Estimated by a model fitted to DFT

ML-predicted HSE06 predicts that a nearest-neighbor pair of a P atom occupying a Sb site and O at a Sb site in zinc-blende GaSb has a binding energy (positive if they attract) (O_Sb(0) + P_Sb(0) → O_Sb–P_Sb(0)) of 0.17 eV.

ML-predicted HSE06 predicts that an extra, interstitial Co atom beside a Cd_Ga substitution in wurtzite GaN has a binding energy of the pair in charge state 0 of 0.75 eV.

estimated HSE06 gives a nearest-neighbor pair of a Fe_Zn substitution and As substituting for O in InGaZnO4 (space group P2/m) (an ordered alloy) a binding energy with pair and constituents neutral of 0.95 eV.

surrogate HSE06 gives B on Si's site next to Zn on Si's site in β-Si3N4 a Fermi-level-dependent binding energy at the valence band's top of 0.73 eV.

ML-predicted HSE06 predicts that Sb on Si's site next to interstitial vanadium (V, which isn't a vacancy) in diamond cubic Si (space group Fd-3m) has a binding energy (positive if they attract) (Sb_Si(+1) + vanadium_i(+1) → Sb_Si–vanadium_i(+2)) of -0.2 eV.

ML-predicted HSE06 gives Y on Zr's site next to interstitial Li in m-ZrO2 a binding energy associated with Y_Zr(-1) + Li_i(+1) → Y_Zr–Li_i(0) of 0.29 eV.

ML-HSE06 gives the Cl_O-Ni_i pair in anatase TiO2 a stabilization energy of the pair in Cl_O(+1) + Ni_i(0) → Cl_O–Ni_i(+1) of 0.1 eV.

ML-estimated HSE06 predicts that As on N's site next to Sn on Al's site in w-AlN has a binding energy (positive if they attract) (As_N(0) + Sn_Al(+1) → As_N–Sn_Al(+1)) of 0.24 eV.